Estimates for ideal, clean interfaces

Pm-3m MgAu(100) on Immm LiC(011) / ML-estimated r²SCAN+rVV10 (remark: this method failed a lab check: work of separation) / W_sep: 1.1 J m⁻²
SrHg(100) on top of LaSeF(101̄0) / ML-estimated r²SCAN+rVV10 (remark: this method failed a lab check: work of separation) / W_sep: 0.7 J m⁻²
BaHfN₂(001) on top of CdTe(100) / ML-estimated r²SCAN+rVV10 / W_sep: 0.8 J m⁻²
CaIn₂P₂(0001) on top of ZnO₂H₂(001) / ML-estimated r²SCAN+rVV10 / W_sep: 1.3 J m⁻²